Rough figures, taken from calculations and perturbed at random.

Result for the Nb–N complex (Nb<sub>Hf</sub>–N<sub>i</sub>) in monoclinic HfO<sub>2</sub> (remark: Nb_Hf–N_i(-2) can rearrange into a lower defect; Nb_Hf–N_i can rearrange into a lower defect), approximate HSE level, (2−/0) level relative to the valence band maximum: 3.44 eV.
The entry for Li on Ga's site next to Li on Ga's site in beta-Ga2O3 (C2/m) (remark: Li_Ga–Li_Ga(-4) may not be converged) records the approximate r²SCAN (4−/3−) level relative to the valence band maximum as about 2.26 eV.
Approximate PBE0 | the N–Ti complex (N<sub>O</sub>–Ti<sub>Hf</sub>) in HfO<sub>2</sub> (Pca2<sub>1</sub>, no. 29) | (2−/−) level relative to the valence band maximum | 4.73 eV
According to approximate HSE, the (−/0) level relative to the valence band maximum for O-site C (C<sub>O</sub>) in hexagonal La<sub>2</sub>O<sub>3</sub> (P-3m1, no. 164) equals about 2.80 eV.
Approximate PBE0 puts the (0/+) level relative to the valence band maximum for Hf on Zr's site next to Ti on Zr's site in monoclinic ZrO2 (P21/c) at about 0.93 eV.
The approximate r²SCAN number for the (0/+) level relative to the valence band maximum of Si-site vanadium in 3C-SiC is about 0.93 eV.
The (4−/2−) level relative to the valence band maximum obtained with approximate r²SCAN for the Ge–N complex (Ge<sub>Al</sub>–N<sub>i</sub>) in AlN (remark: the host may rearrange around Ge_Al–N_i(-4); Ge_Al–N_i(-4) may not be converged) is about 5.1 eV.
Modelling the C–Li complex (C<sub>O</sub>–Li<sub>i</sub>) in monoclinic HfO<sub>2</sub> with approximate HSE, one finds that the (0/+) level relative to the valence band maximum is about 1.80 eV.
Based on approximate HSE, the (3−/2−) level relative to the valence band maximum for the Sr–Ta complex (Sr<sub>Hf</sub>–Ta<sub>Hf</sub>) in monoclinic HfO<sub>2</sub> is estimated at about 5.50 eV.
